Estimated by a model fitted to DFT

{"compound": "monoclinic HfZrO₄", "space_group": "Pc", "system": "Be at the Hf position adjacent to Mg at the Zr position (Be_Hf–Mg_Zr), ordered alloy", "method": "ML-estimated HSE06", "binding energy of the complex (positive means attraction) for neutral pair from neutral constituents [eV]": 1.88}